Approximate values from a learned model for possibly hypothetical materials (not calculations):

Formula; Space group; System; Functional; Unrelaxed defect formation energy [eV]
Y2Ag7; Cmcm; neutral V(Ag) defect, Ag-rich; ML-DFT (r2SCAN); 0.89
ordered GeSe0.75Te0.25; P-1; neutral V(Te) defect, Te-rich; ML-r2SCAN+rVV10; 2.62
YSc5N6; C2/m; neutral V(N) defect, N-rich; ML-DFT (r2SCAN); 3.95
rutile-type ruthenia; -; neutral V(O) defect, O-rich; ML-DFT (r2SCAN); 4.13